Surrogate-model predictions

estimated HSE06 predicts that Hf at a site normally held by Mg and Hf at a site normally held by Mg on neighbouring sites in MgO (space group Fm-3m) (remark: shallow levels aren't counted) has a transition level above valence band (+2/+1) of 5.19 eV.

ML-estimated HSE06 predicts that the Bi_Si-Co_i complex in silicon (remark: shallow levels aren't counted) has a transition level above valence band (+2/+1) of 0.71 eV.

ML-estimated HSE06 gives Nb replacing a Si atom beside Mg replacing a Si atom in alpha-quartz SiO2 (space group P3221) (remark: shallow levels aren't counted) an energy of the 0/-1 transition above the valence band top of 2.35 eV.

ML-HSE06 gives the 1NN complex of Ta at a site normally held by Al with Nb on the Al sublattice in α-Al2O3 (remark: shallow levels aren't counted) a (-1/-2) level measured from the valence band maximum of 7.32 eV.

ML-predicted HSE06 predicts that substitutional Cd on the La sublattice next to a Mg_Al substitution in rhombohedral LaAlO3 (remark: shallow levels aren't counted) has a transition level above valence band (-1/-2) of 0.81 eV.

ML-predicted HSE06 predicts that Zn at a Ga site paired with a N_i interstitial in GaSb-I (remark: shallow levels aren't counted) has a transition level for 0/-2 relative to the VBM of 0.51 eV.

ML-predicted HSE06 predicts that the first-neighbour pair formed by the F interstitial and the Li_In substitutional defect in CuAu-I ordered InGaAs2 (space group P-4m2) (an ordered alloy) (remark: shallow levels aren't counted) has a location of ε(+1/0) above the valence band edge of 0.01 eV.

ML-estimated HSE06 predicts that a vacancy on the O sublattice with Cd on the Hf sublattice as its nearest neighbour in HfO2 (space group Pca21) (remark: shallow levels aren't counted) has a +2/0 level relative to the VBM of 0.83 eV.

estimated HSE06 gives the B-on-In substitution directly beside a single W atom replacing Zn in crystalline InGaZnO4, with Ga and Zn ordered in rows (remark: shallow levels aren't counted) a transition level for +4/+3 relative to the VBM of 1.63 eV.

ML-HSE06 predicts that the Ti_Si substitutional defect with P at a site normally held by O as its nearest neighbour in orthorhombic Si2N2O (remark: shallow levels aren't counted) has a ε(+3/+2) above the valence band maximum of 0.64 eV.

ML-predicted HSE06 gives silver on the germanium site paired with substitutional calcium on the germanium sublattice in rutile GeO2 (space group P42/mnm) (remark: shallow levels aren't counted) a ε(+1/0) referenced to the valence band edge of 0.44 eV.

ML-predicted HSE06 gives a complex of a Fe atom occupying an Al site and O replacing a N atom in 2H-AlN (remark: shallow levels aren't counted) a ε(0/-2) above the valence band maximum of 5.42 eV.

ML-predicted HSE06 predicts that the Br_O-La_i pair in A-La2O3 (remark: shallow levels aren't counted) has a thermodynamic 0/-2 level above the valence band of 5.02 eV.

estimated HSE06 gives interstitial Be next to interstitial Cu in diamond (C) (remark: shallow levels aren't counted) a ε(0/-1) − E_V of 4.9 eV.

ML-predicted HSE06 predicts that an interstitial Mn atom with one N atom in place of a host Si atom as its nearest neighbour in 4H-SiC (remark: shallow levels aren't counted) has a transition level above valence band (+3/+2) of 0.19 eV.

estimated HSE06 gives a complex of Ga substituting for Sc and a H interstitial in cubic Sc2O3 (remark: shallow levels aren't counted) a thermodynamic charge transition level (+1/-1) from the valence band of 3.78 eV.

ML-HSE06 predicts that a complex of lithium on the silicon site and selenium on the oxygen site in zircon, ZrSiO4 (remark: shallow levels aren't counted) has a thermodynamic charge transition level (-1/-3) from the valence band of 3.4 eV.

estimated HSE06 predicts that a complex of a Sc_Hf substitution and a V_Zr vacancy in Hf0.5Zr0.5O2 in hafnia's polar orthorhombic form, with Hf and Zr in alternate (001) planes (remark: shallow levels aren't counted) has a -2/-3 thermodynamic level (from VBM) of 1.92 eV.

ML-estimated HSE06 gives the W-on-Zr substitution in the first coordination shell of the Ga_O substitutional defect in monoclinic ZrO2 (space group P21/c) (remark: shallow levels aren't counted) a (-1/-2) level measured from the valence band maximum of 4.27 eV.

ML-estimated HSE06 gives Cd in place of one Sn atom paired with a K atom occupying a Sn site in alpha-SnO (space group P4/nmm) (remark: shallow levels aren't counted) a position of the 0/-1 level above the VBM of 0.2 eV.

surrogate HSE06 gives a complex of one Na atom in place of a host Ga atom and Si on the O sublattice at nearest-neighbour separation in beta-Ga2O3 (remark: shallow levels aren't counted) a transition level above valence band (0/-1) of 3.49 eV.

ML-predicted HSE06 predicts that the C_Al-F_i pair in zinc-blende AlAs (remark: shallow levels aren't counted) has a +2/0 level, VBM-referenced of 0.24 eV.

ML-estimated HSE06 gives a complex of a Se atom occupying an O site and a F interstitial in bixbyite Y2O3 (remark: shallow levels aren't counted) a thermodynamic +3/+2 level above the valence band of 0.9 eV.

surrogate HSE06 gives Ta substituting for Ga beside Al in place of one Ga atom in zinc-blende GaP (space group F-43m) (remark: shallow levels aren't counted) a +1/0 thermodynamic level (from VBM) of 1.27 eV.